Estimated by a model fitted to DFT

[ML-r2SCAN] 3C-carborundum, Ti_i diffusion, neutral: migration barrier = 2.13 eV